Ac₂O₇Pt₂ (#227), vacancy on the O sublattice, at the allowed chemical potentials that minimize its formation energy
functional: ML-r2SCAN with HSE06 band edges
remark: further charges may be stable
defect formation energy at mid-gap: 1.70 eV

amorphous Zr–Zn–Al–Sn–O (16.4 at.% Zr, 14.8 at.% Zn, 4.3 at.% Al, 3.5 at.% Sn and 61 at.% O)
functional: ML-r2SCAN+rVV10
remark: a learned potential made the glass
ΔEf: -2.79 eV/atom

rubidium hexafluorozirconate (Rb₂ZrF₆) (#164)
functional: ML-DFT-r2SCAN
r2SCAN high-frequency relative permittivity: 2.16

amorphous GeAsS (atomic ratio Ge:As:S = 13:25:62)
functional: ML-DFT-r2SCAN
remark: a learned potential made the glass
dielectric constant κ (static): 7.36

yttrium(III) oxide (Y₂O₃) (#12), substitutional Cl on the O site, at the allowed chemical potentials that minimize its formation energy
functional: ML-r2SCAN with HSE06 band edges
remark: further charges may be stable
defect formation energy at mid-gap: -0.16 eV

β-Al₁.₂₅In₀.₅Ga₀.₂₅O₃/β-Al₀.₂₅In₀.₂₅Ga₁.₅O₃ heterostructure on a (010) β-Al₀.₅Ga₁.₅O₃ substrate
functional: an ML model of a dielectric-dependent hybrid + SOC
remark: this method failed a lab check
barrier height for holes going from β-Al₁.₂₅In₀.₅Ga₀.₂₅O₃ to β-Al₀.₂₅In₀.₂₅Ga₁.₅O₃: -0.14 eV

Nb₃Au₂/In₂AsP (110) interface
functional: ML-r2SCAN with HSE06 band edges
remark: this method failed a lab check
electron Schottky barrier: -0.04 eV

trinickel aluminide electrode on a-ZrO₂
functional: ML-DFT-r2SCAN
remark: a learned potential made the glass; this method failed a lab check
eWF: 4.17 eV

C₆H₁₅N₃Sr₉ (#4)
functional: ML-DFT-HSE06
estimated Eg: 2.82 eV

amorphous Si–Zr–O–N (35.4 at.% Si, 5.3 at.% Zr, 14.8 at.% O and 44.4 at.% N)
functional: ML-r2SCAN+rVV10
remark: a learned potential made the glass
elastic modulus: 196 GPa

(10-12)-oriented CsGaMo₂O₈ surface (#164)
functional: ML-DFT-r2SCAN
surface energy per unit area: 0.31 J/m^2

D03 triiron aluminide (110) grown on orthorhombic magnesium heptaboride (001)
functional: ML-r2SCAN+rVV10
remark: this method failed a lab check
work of separation: 3.23 J/m^2

tetragonal platinum dioxide (110) with a delafossite PtCoO₂ (0001) overlayer
functional: ML-r2SCAN+rVV10 with HSE06 band edges
remark: this method failed a lab check
electron Schottky barrier: 0.92 eV

C (P63/mmc), dilute Si solute
functional: ML-r2SCAN+rVV10
solution enthalpy referenced to the pure solute element: 4.62 eV

interface between nickel monoaluminide (110) and aluminum nitride (10−10)
functional: ML-r2SCAN+rVV10 with HSE06 band edges
electron Schottky barrier: 3.04 eV

Mo₂NdO₉Sb (#115)
functional: ML-DFT-r2SCAN
remark: without LO-TO splitting
highest-frequency Γ mode without LO–TO splitting: 992 1/cm